{"compound": "Mg5 Pd6 Sc1", "space_group": "No. 10", "method": "ML-r²SCAN", "Drude plasma frequency [eV]": 5.55}